Estimates, from a fitted model

# ML-estimated Debye temperature [K]; ML-estimated bulk modulus [GPa]; ML-estimated melting temperature [K]
ZrPdCo₂Ga₂: 380, 160, 1505
RbScCl4: 200, 17.4, 887
Ga₀.₆Al₀.₄Te₁.₆: 200, 30.7, 1074
Li0.06K0.94F: 330, 32.2, 1051
LaRh₂Tl₂: 170, 93, 1348
PdFe5: 390, 157, 1597
Cd₂Ge: 230, 59, 711
Ce₂Si₂Ir₅: 230, 163, 1945
NaNi2Se2: 230, 47.5, 1131
Co₃Ge: 390, 192, 1351
LaSiGe₃: 300, 79, 1199
ZrNi0.4Co0.6Sn: 350, 129, 1572
Co1.25Si0.1Ge0.9: 410, 168, 1252
HfIn₃: 260, 80, 1408
Ba₁₀Mn₉As₄P₆O₂₀: 310, 75, 1619
NaCoNO6: 280, 21.3, 507
Zr₃Sn₂: 300, 105, 2263
V₂.₇₆Mn₀.₂₄Ge: 500, 173, 1837
Ba0.14K0.86IrO3: 320, 111, 1371
K₃V₂S₁₁: 210, 17.2, 817
PtSnS₂: 250, 97, 1290
Sb₅Ni: 220, 63, 786
TmCo₂Sb₂: 290, 99, 1576
LiInPt₂: 250, 158, 1597
hexagonal CaGa₀.₉₄Al₀.₀₆Ge (P6/mmm): 290, 53, 1162
Nb₀.₇Hf₀.₃: 190, 142, 2153
Pb₀.₆Sn₀.₄Se₀.₈₈Te₀.₁₂: 190, 48.5, 1136
Fe₀.₇Mn₀.₃As₂S₄: 250, 31.0, 791
Ba2NiNAs: 220, 49.2, 1374
Ta₅Ga₄: 340, 188, 1964
cubic LaGa₁₃ (Fm3̄c): 290, 70, 729
tetragonal Ni₀.₅Co₁.₅B (I4/mcm): 560, 257, 1462